# A fitted model's guesses for real and hypothetical materials

We ran ML-r²SCAN with HSE06's shift on a-Ti$_{0.62}$Li$_{0.19}$Y$_{0.1}$W$_{0.09}$O$_{1.755}$ (remark: a learned potential made the glass; this method failed a lab check) and found that its refractive index (633 nm) is 2.23.
We ran ML-r²SCAN with HSE06's shift on a-Y$_{0.58}$Zn$_{0.42}$O$_{1.29}$ (remark: a learned potential made the glass; this method failed a lab check) and found that its refractive index (633 nm) is 2.01.